Estimates from a network trained on simulations for real and hypothetical materials.

| crystal | symmetry | system | method | remark | result |
|---|---|---|---|---|---|
| amorphous La62Te28P10 oxide | - | - | ML-r²SCAN+rVV10 | a learned potential made the glass | volumetric mass density 5.71 g/cm³ |
| amorphous La–O–N (43.7 at.% La, 37.7 at.% O and 18.6 at.% N) | - | - | ML-r²SCAN+rVV10 | a learned potential made the glass | formation energy -2.80 eV per atom |
| beryllium polonide | P63mc, no. 186 | native Be interstitial (Be_i) | ML-DD-RSH-CAM | further charges may be stable | (0/1+) defect level above the top of the valence band 1.27 eV |
| ordered Si1.5Ge0.5Te | Cmcm, no. 63 | - | ML-HSE06 hybrid DFT | - | high-frequency dielectric constant 10.9 |
| AgCuZrS3 | Pnma | temperature: 300 | ML-r²SCAN+rVV10 | - | average lattice thermal conductivity κL at 300 K without isotope scattering (Boltzmann transport equation, r2SCAN) 1.18 W/(m·K) |
| a-Al2O3–Pb3Ir interface | - | - | ML-r2SCAN meta-GGA | a learned potential made the glass | unrelaxed W_sep 0.24 J/m² |
| MgBe3Se4 | P-43m | (100) surface, from the bulk band edges | ML-HSE06 hybrid DFT | - | ionisation energy 6.29 eV |
| La3Ni2Ge3 | Cmcm, no. 63 | (010) surface plane | ML-r2SCAN meta-GGA | - | adsorption energy E_ads of H at the r2SCAN level -0.45 eV |
| NaLi3WO5 | P-1, no. 2 | - | ML-r2SCAN meta-GGA | - | hole effective mass 5.4 m₀ |
| Ge34H20Cl4O2 | P-1, no. 2 | - | ML-r²SCAN+rVV10 | - | me* 0.47 m₀ |
| LiAgHgGeS4 | Pc, no. 7 | neutral Ge vacancy (VGe), in the germanium-rich limit | ML-r2SCAN meta-GGA | - | formation energy 3.48 eV |
| Ca3Ag2F8 | P2/m, no. 10 | - | ML-r2SCAN meta-GGA | - | hole effective mass 12.8 m₀ |
| amorphous CoFeB (atomic ratio Co:Fe:B = 59:23:18) | - | - | ML-r2SCAN meta-GGA | a learned potential made the glass; the modulus is about 15% above a fully relaxed glass's | Young's modulus 175 GPa |
| Cd7F12Cl2 | P-6, no. 174 | - | ML-HSE06 hybrid DFT | - | estimated energy band gap 4.51 eV |
| junction between Si0.09375Ge0.90625 and magnesium sulfide (substrate: GaAs(001)) | - | - | ML-HSE06+SOC | this method failed a lab check | valence band lineup (Si0.09375Ge0.90625 measured from MgS) 2.54 eV |
| Cs2Li2TiTe4 | C222, no. 21 | - | ML-HSE06 hybrid DFT | - | estimated energy band gap 1.95 eV |
| amorphous SiO2/HfO2 with an oxide layer of 75% Sr and 25% Al | - | - | ML-r2SCAN meta-GGA | a learned potential made the glass; this method failed a lab check; the HfO2 is largely crystalline | change in threshold voltage -0.889 V |
| β-In0.25Ga1.75O3/β-AlGaO3 on β-Al0.5In0.25Ga1.25O3(−201) | - | - | an ML model of a dielectric-dependent hybrid+SOC | this method failed a lab check | conduction band lineup (β-AlGaO3 measured from β-In0.25Ga1.75O3) 0.83 eV |
| a-P2Mg2O5/1L-WSe2 interface | - | - | ML-r²SCAN with hybrid band edges | a learned potential made the glass; this method failed a lab check | conduction band discontinuity (P2Mg2O5 relative to WSe2) 2.77 eV |
| K2Li4MoO6 | Cmcm, no. 63 | - | ML-r2SCAN meta-GGA | - | estimated energy band gap 3.24 eV |
| Ca2ZnGa2 | P3m1, no. 156 | - | ML-r2SCAN meta-GGA | - | resistivity ρ at 300 K 38.6 uOhm cm |
| In0.125Ga0.875As0.25Sb0.75/In0.5Ga0.5As0.875P0.125 on InP(110) | - | - | ML-HSE06+SOC | this method failed a lab check | valence band lineup (In0.125Ga0.875As0.25Sb0.75 measured from In0.5Ga0.5As0.875P0.125) 0.76 eV |
| LuTi6In6 | P6/mmm, no. 191 | - | ML-PBEsol+SOC | - | resistivity ρ at 300 K 78 uOhm cm |
| CsPt3O9 | P6/mmm, no. 191 | - | ML-r2SCAN meta-GGA | - | ΔHf -0.56 eV per atom |